Rough figures, taken from calculations and perturbed at random

crystal	case	method	binding energy of the pair in charge state -1 [eV]
monoclinic HfO2	nearest-neighbour pair of Ta occupying one Hf site and Sn at a site normally held by Hf	approximate HSE06	0.4